According to ML-r²SCAN with HSE06 band edges, the CaSi/H-terminated diamond(110) contact (remark: this method failed a lab check) has an electron barrier of 3.73 eV.
According to ML-r²SCAN with HSE06 band edges, ZrAg on Ge(001) (remark: this method failed a lab check) has an electron barrier of 0.43 eV.
According to ML-r²SCAN with HSE06 band edges, TiC on Ga2AsP(001) (remark: this method failed a lab check) has an electron barrier of 0.77 eV.
At the ML-r²SCAN with HSE06 band edges level, the CuGa₂/diamond(111) contact (remark: this method failed a lab check) shows an electron barrier of 4.36 eV.